Surrogate-model predictions

estimated r2SCAN+rVV10 gives I4/mmm WSi2 (110) on a Pm-3m ScPd3 (110) substrate a work of separation W_sep of 3.91 J/m2.
estimated r2SCAN+rVV10 predicts that I4/m Zr5Te4 (110) on an I4/mcm RbN3 (101) substrate (remark: this method failed a lab check: work of separation) has a work of separation W_sep of 0.62 J/m2.
estimated r2SCAN+rVV10 predicts that P63/mmc Hf2S (0001) on a Pm-3m PrB6 (111) substrate has a work of separation W_sep of 3.51 J/m2.
estimated r2SCAN+rVV10 gives Immm Nb3B4 (001) on a Pm-3m ScAl3 (100) substrate a work of separation W_sep of 3.45 J/m2.
estimated r2SCAN+rVV10 gives Fd-3m Fe3O4 (100) on a Fm-3m PbS (110) substrate (remark: this method failed a lab check: work of separation) a work of separation W_sep of 0.78 J/m2.
estimated r2SCAN+rVV10 gives Fd-3m MgCu2 (111) on a C2/c Ta2O5 (100) substrate (remark: this method failed a lab check: work of separation) a work of separation W_sep of 1.32 J/m2.
estimated r2SCAN+rVV10 predicts that Fd-3m HfMo2(111) on P-3m1 CaO2H2(0001) (remark: this method failed a lab check: work of separation) has a work of separation W_sep of 1.4 J/m2.
estimated r2SCAN+rVV10 predicts that P63/mmc Cd (10-10) on a P-42m AgIn5Se8 (001) substrate (remark: this method failed a lab check: work of separation) has a work of separation W_sep of 0.59 J/m2.
estimated r2SCAN+rVV10 predicts that P6/mmm LaGa2 (10-12) on a Pnnm CaCl2 (100) substrate (remark: this method failed a lab check: work of separation) has a work of separation W_sep of 0.7 J/m2.
estimated r2SCAN+rVV10 predicts that F-43m InP (111)A on a P-3m1 Ac2O3 (0001) substrate has a work of separation W_sep of 1.2 J/m2.
estimated r2SCAN+rVV10 predicts that Pnma PtSi (101) on a P4/mmm MnPt (110) substrate has a work of separation W_sep of 3.44 J/m2.
estimated r2SCAN+rVV10 gives Pnma TlAgTe(100) on P3221 SiO2(10-10) a work of separation W_sep of 1.21 J/m2.